Estimated by a model fitted to DFT

compound & symmetry & system & functional & remark & result \\
\hline
GaAs & - & Sr on the Ga site paired with the Mn interstitial & surrogate HSE & shallow levels aren't counted & acceptor level (0/1-) below E$_{c}$ 0.1 eV \\
2H-WSe$_{2}$ & - & Sn on the W site paired with Sr on the W site & ML-predicted HSE & shallow levels aren't counted & double acceptor level (1-/2-) above E$_{v}$ 0.84 eV \\
beta-Ga$_{2}$O$_{3}$ & C2/m & Mo on the Ga site paired with the N interstitial & ML-predicted HSE & - & complex binding energy (neutral defects, energy cost of separating the pair) 1.42 eV \\
ZnO & - & S on the O site paired with Sn on the Zn site & surrogate HSE & - & complex binding energy (neutral defects, energy cost of separating the pair) -0.01 eV \\